Approximate values from a learned model for possibly hypothetical materials:

Calculations on orthorhombic GdSc5Al4 intermetallic (#47) with ML-r2SCAN meta-GGA yield a predicted band gap of 0.0 eV. Calculations on tetragonal NiV4O9 (nickel vanadium oxide) (#85) with ML-r²SCAN+U, with HSE06's ε∞ yield a total (electronic + ionic) dielectric constant of 11. With ML-HSE06 + spin-orbit coupling, we obtain for Al0.4375Ga0.5625Sb/In0.6875Al0.3125As0.75Sb0.25 on GaSb(001) (remark: this method failed a lab check) a valence band offset E_v(first layer) − E_v(second layer) of 0.3 eV. With ML-r2SCAN meta-GGA, we obtain for hexagonal Ta3NbNO3 (#194) an incompressibility of 280 GPa. Calculations on a (0001) slab of trigonal Zn4V2O9 (zinc vanadium oxide) (#165) with ML-r²SCAN+U yield an E_surf of 0.7 J m-2. With ML-r²SCAN+rVV10 with HSE06 band edges, we obtain for Pd(001) bonded to NaCl(001) (rock salt type) a Schottky barrier height for electrons of 2.9 eV. With ML-PBE0, we obtain for monoclinic C9H6CoN6O2 (#12) a formation enthalpy of -0.1 eV/atom. With ML-r2SCAN meta-GGA, we obtain for a (11-20) slab of rhombohedral V2GaN (vanadium gallium nitride) (#160) an E_surf of 2.0 J m-2. Calculations on a (0001) slab of rhombohedral Cs3Au3As2 (cesium gold arsenide) (#166) with ML-r2SCAN meta-GGA yield an ionization potential (IP) of 2.4 eV. With ML-r2SCAN meta-GGA, we obtain for a (11-2) slab of monoclinic NaLaTe2 (sodium lanthanum telluride) (#11) an ionization potential (IP) of 5.0 eV. With ML-r2SCAN meta-GGA, we obtain for Nb5WGa2 (P-4m2) an incompressibility of 186 GPa. With ML-r²SCAN with hybrid band edges, we obtain for amorphous P0.8Tm0.2O2.3 on GaN (remark: a learned potential made the glass; this method failed a lab check; 4f levels left out) a conduction band offset E_c(insulator) − E_c(semiconductor) of 4.6 eV. Calculations on melt-quenched amorphous 29.6B2O3–30.4P2O5–40SiO2 (mol%) with ML-r2SCAN meta-GGA (remark: a learned potential made the glass) yield a DC dielectric constant of 4.2. With ML-RPBE, we obtain for a (10-11) slab of hexagonal NiSn intermetallic (#191) a ΔE_H (RPBE) of -0.3 eV. With ML-r2SCAN meta-GGA, we obtain for tetragonal LaCu2Ag2 intermetallic (#139) a formation enthalpy of -0.1 eV/atom. With ML-r²SCAN+rVV10, we obtain for amorphous H28N31Si22Ti19 at 1.552 g/cm³ (remark: a learned potential made the glass) a ΔE_form of -0.8 eV/atom.